{"formula": "Tl3SbO4", "sg": "P63", "case": "(11-20) surface, from the bulk band edges", "xc": "ML-r²SCAN", "ionization energy [eV]": 5.37}
{"formula": "Al2Ga2SeS8(1-10) surface", "sg": "No. 1", "case": "from the bulk band edges", "xc": "ML-r²SCAN+rVV10", "ionization energy [eV]": 6.27}
{"formula": "SnZr2O6(100) surface", "sg": "No. 14", "case": "from the bulk band edges", "xc": "ML-r²SCAN+rVV10", "ionization energy [eV]": 7.73}
{"formula": "Ba3TlTe4Br(010) surface", "sg": "No. 62", "case": "from the bulk band edges", "xc": "ML-HSE06", "ionization energy [eV]": 4.33}
{"formula": "La3AgSiSe7(10-11) surface", "sg": "No. 147", "case": "from the bulk band edges", "xc": "ML-r²SCAN+rVV10", "ionization energy [eV]": 5.44}
{"formula": "BaSi7As12(10-11) surface", "sg": "No. 148", "case": "from the bulk band edges", "xc": "ML-r²SCAN", "ionization energy [eV]": 4.61}
{"formula": "CaB2O4(I)", "case": "(100) surface, from the bulk band edges", "xc": "ML-HSE06", "ionization energy [eV]": 7.09}
{"formula": "SrSnO3", "sg": "Pnma", "case": "(101) surface, from the bulk band edges", "xc": "ML-HSE06", "ionization energy [eV]": 6.32}
{"formula": "CrTiTaO6", "sg": "P-1", "case": "(100) surface, from the bulk band edges", "xc": "ML-HSE06", "ionization energy [eV]": 8.27}
{"formula": "K2MoF5·H2O(110) surface", "sg": "No. 63", "case": "from the bulk band edges", "xc": "ML-r²SCAN+U+rVV10", "ionization energy [eV]": 4.90}
{"formula": "Y2SiO5(100) surface", "sg": "No. 14", "case": "from the bulk band edges", "xc": "ML-r²SCAN", "ionization energy [eV]": 6.20}
{"formula": "Hf3Ni4Sb4(101) surface", "sg": "No. 121", "case": "from the bulk band edges", "xc": "ML-HSE06", "ionization energy [eV]": 4.65}